Estimates, from a fitted model

Columns: ML-estimated θ_D [K]; ML-estimated highest optical phonon frequency [meV]; ML-estimated enthalpy of formation [eV/atom]; ML-estimated thermal conductivity [W/(cm K)]; ML-estimated volume per atom V₀ [Å³/atom]
cubic Ni₄SmAs₁₂ (Im3̄, cubic) 345 35.3 -0.38 0.066 17.5
Ba₀.₈Sr₀.₂ 113 12.0 -0.03 0.10 61
Ta₀.₁Ru₀.₉O₂ 534 94.1 -1.30 0.12 10.5
Cu4SnAu 262 29.0 -0.07 0.50 14.1
SmCd6In9Au6 188 21.3 -0.27 0.26 22
Rh₃Al₂Zr₄Li₉ 309 54.8 -0.37 0.19 17.2
Cu₂SrSi₉ 477 54.5 -0.11 0.16 17.9
Fe₂LaGe 293 33.5 -0.41 0.031 18.5
cubic Ni₀.₉Pt₀.₁ (Fm3̄m, cubic) 417 35.5 -0.06 1.2 11.4
BeSiAs₂ 457 68.6 -0.29 0.63 18.7
Yb₂DySiCu₅Pb₂ 225 35.4 -0.42 0.19 18.6
F₂ 157 137 -0.22 0.023 15.2
Li2GeC (P63/mmc) 420 132 -0.10 0.09 13.4
CdTaS₂ 219 47.5 -0.97 0.08 19.7
Zr0.25Er0.75Cu 239 22.2 -0.23 0.20 19.6
BaFe2Te2O 198 63.5 -1.18 0.015 25